{"compound": "HfTaTiN2", "space_group": "P1", "method": "ML-DFT-r2SCAN", "shear modulus G [GPa]": 138}